Estimates, from a fitted model

For each compound: ML-estimated bulk modulus [GPa]; ML-estimated Debye temperature θ_D [kelvin]; ML-estimated formation energy [eV/at.]; ML-estimated melting temperature T_m [kelvins]; ML-estimated atomic volume [Å³ per atom]
Co<sub>0.06</sub>Pt<sub>0.94</sub> 290 243 0.02 1825 14.87
EuMn<sub>0.5</sub>Cd<sub>0.5</sub>Bi<sub>2</sub> 40 136 -0.56 976 29.4
YbIO 40 186 -2.75 1606 23.3
SrMnH9 32 434 -0.16 714 9.01
BaS<sub>2</sub>Bi<sub>2</sub> 38 169 -1.04 1234 30.6
BrLiO8TiW2 60 324 -2.38 1230 14.18
F<sub>2</sub>Gd 80 302 -3.83 1576 15.05
Cd<sub>0.07</sub>Mg<sub>0.93</sub>O 160 815 -2.97 2523 9.63
Sr<sub>6</sub>Si<sub>2</sub>NF 46 294 -1.09 1540 26.9
NiPb<sub>3</sub> 55 137 0.01 720 23.9
La<sub>2</sub>Hf<sub>0.73</sub>Zr<sub>1.27</sub>O<sub>7</sub> 160 483 -3.88 2613 14.24
H<sub>2</sub>SeO<sub>3</sub> 21 279 -0.89 431 11.10
CaNi 49 279 -0.10 1050 21.7
TmGe₂Ag₂ 90 266 -0.38 1337 19.11
Ge<sub>0.97</sub>Se<sub>0.03</sub>O<sub>2</sub> 90 480 -1.90 1347 11.97
LiAlGe<sub>3</sub>O<sub>8</sub> 100 505 -2.34 1506 11.95
Cr6Te 120 399 0.00 1668 13.44
EuSO<sub>3</sub> 80 356 -2.50 1227 13.41
TaPSe 130 324 -0.80 1700 17.91
YbFeN<sub>2</sub> 160 407 -1.01 1901 12.18
YNi<sub>2</sub>As<sub>2</sub> 110 334 -0.85 1709 15.63
Ca<sub>0.97</sub>Ti<sub>0.52</sub>Si<sub>0.75</sub>Zr<sub>0.75</sub>O<sub>5</sub> 130 558 -3.44 1779 12.18
As<sub>0.9</sub>P<sub>0.1</sub>S 12 177 -0.18 588 25.6
LiNiTe2ClO5 40 282 -1.35 1023 15.22
Ca<sub>2</sub>Ni<sub>3</sub>F<sub>10</sub> 80 441 -3.02 1446 12.40
La4MgOS6 75 298 -2.57 1818 22.3
La<sub>2</sub>Zr<sub>2</sub>S<sub>7</sub> 76 305 -2.15 1764 22.4
BaTaF7 43 263 -3.75 928 14.41
rhombohedral Ba<sub>3</sub>Yb<sub>3.8</sub>Fe<sub>0.2</sub>O<sub>9</sub> (No. 146) 110 338 -3.44 2245 15.96
ZnInSeO 61 228 -1.14 1295 19.74
NaLaO3F 72 366 -2.67 1242 14.33
HPt 210 262 0.09 1032 8.83